These calculated values have been blurred a little, so none is exact

[approximate HSE06] diamond cubic Si, zinc–phosphorus complex (Zn_Si–P_Si): binding energy Eb for P_Si^+1 + Zn_Si^-1 -> (P_Si-Zn_Si)^0 (positive means attraction) = 1.48 eV
[approximate HSE06] monoclinic Ga2O3, vacancy–zinc complex (V_Ga–Zn_Ga) (remark: Zn_Ga–v_Ga(+2) can rearrange into a lower defect; the host may rearrange around Zn_Ga–v_Ga(+2); Zn_Ga–v_Ga can rearrange into a lower defect; v_Ga(+1) can rearrange into a lower defect; the host may rearrange around v_Ga(+1); v_Ga can rearrange into a lower defect): binding energy Eb for Zn_Ga^+1 + V_Ga^+1 -> (Zn_Ga-V_Ga)^+2 (positive means attraction) = 1.07 eV
[approximate HSE06] zinc-blende GaP (F-43m), Zn on Ga's site next to interstitial H: binding energy Eb for Zn_Ga^-1 + H_i^+1 -> (Zn_Ga-H_i)^0 (positive means attraction) = 0.49 eV
[approximate HSE06] hexagonal GaN, zinc–scandium complex (Zn_Ga–Sc_Ga): binding energy Eb for Fermi energy at the conduction band edge (positive means attraction) = 0.49 eV
[approximate HSE06] bixbyite In2O3, oxygen–tin complex (O_i–Sn_In): binding energy Eb for neutral pair from neutral constituents (positive means attraction) = -0.03 eV
[approximate HSE06] zinc-blende GaAs, vacancy–oxygen complex (V_Ga–O_As) (remark: v_Ga can rearrange into a lower defect): binding energy Eb for O_As^+1 + V_Ga^-3 -> (O_As-V_Ga)^-2 (positive means attraction) = 1.83 eV
[approximate HSE06] 4H-SiC, phosphorus–nitrogen complex (P_C–N_C): binding energy Eb for Fermi energy at the conduction band edge (positive means attraction) = 0.85 eV
[approximate HSE06] ZrSiO4 (I41/amd), La on Zr's site next to N on O's site: binding energy Eb for La_Zr^-1 + N_O^-1 -> (La_Zr-N_O)^-2 (positive means attraction) = -0.39 eV
[approximate HSE06] zinc-blende Si0.5Ge0.5, vacancy–antimony complex (V_Si–Sb_Si), long-range-ordered alloy (remark: Sb_Si–v_Si(0) can rearrange into a lower defect; Sb_Si–v_Si can rearrange into a lower defect): binding energy Eb for Sb_Si^+1 + V_Si^-1 -> (Sb_Si-V_Si)^0 (positive means attraction) = 0.77 eV
[approximate HSE06] α-quartz SiO2 (P3221), nitrogen–gallium complex (N_O–Ga_Si): binding energy Eb for Ga_Si^-1 + N_O^0 -> (Ga_Si-N_O)^-1 (positive means attraction) = 0.38 eV
[approximate HSE06] 2H-AlN, lithium–beryllium complex (Li_Al–Be_Al): binding energy Eb for Be_Al^0 + Li_Al^+1 -> (Be_Al-Li_Al)^+1 (positive means attraction) = 0.49 eV
[approximate HSE06] ordered Hf0.5Zr0.5O2 (Pc), vacancy–lanthanum complex (V_O–La_Zr), long-range-ordered alloy: binding energy Eb for La_Zr^-1 + V_O^0 -> (La_Zr-V_O)^-1 (positive means attraction) = 0.64 eV